Estimated by a model fitted to DFT

When titanium monosilicide (001) on chromium antimonide (0001) is calculated with ML-r2SCAN+rVV10, the work of separation is 2.5 J/m².
We ran ML-r2SCAN+rVV10 on hafnium silicate (110) on lithium niobate (11-20) and found that its work of separation is 1.7 J/m².
We ran ML-r2SCAN+rVV10 on lanthanum oxysulfide (0001) on thallium bismuth sulfide (0001) and found that its work of separation is 0.3 J/m².
We ran ML-r2SCAN+rVV10 on silver (100) on cadmium fluoride (110) (remark: this method failed a lab check: work of separation) and found that its work of separation is 0.9 J/m².
When Nb3Au (110) on titanium (10-11) is calculated with ML-r2SCAN+rVV10, the work of separation is 4.4 J/m².
We ran ML-r2SCAN+rVV10 on Im-3m Nb(111) on Fm-3m Al(110) and found that its work of separation is 4.3 J/m².
When I4/mmm La2BiO2(103) on Pm-3m PrCd(110) is calculated with ML-r2SCAN+rVV10, the work of separation is 1.4 J/m².
When P63mc ZnO(0001)A on I4/mmm Bi2O2Se(112) is calculated with ML-r2SCAN+rVV10, the work of separation is 1.5 J/m².
We ran ML-r2SCAN+rVV10 on lanthanum copper oxyselenide (101) on aluminum phosphate (0001) and found that its work of separation is 1 J/m².
We ran ML-r2SCAN+rVV10 on Fm-3m BaSe(100) on Pm-3m Ca3PN(100) and found that its work of separation is 0.8 J/m².
When Fm-3m Ni(100) on R-3m NaLuS2(0001) is calculated with ML-r2SCAN+rVV10 (remark: this method failed a lab check: work of separation), the work of separation is 0.5 J/m².
We ran ML-r2SCAN+rVV10 on AgMg (110) bonded to rutile-structured silica (100) (remark: this method failed a lab check: a work of adhesion's change between two substrates) and found that its work of separation is 0.5 J/m².
When tin dioxide (110) on thorium dioxide (110) is calculated with ML-r2SCAN+rVV10, the work of separation is 1.3 J/m².
We ran ML-r2SCAN+rVV10 on P63/mmc Ti2AlC(0001) on Cmcm SrSn(001) and found that its work of separation is 2 J/m².
When strontium (0001) on PdCu3 (110) is calculated with ML-r2SCAN+rVV10, the work of separation is 2.7 J/m².
When titanium trisulfide (101) on GeAsSe (001) is calculated with ML-r2SCAN+rVV10, the work of separation is 0.2 J/m².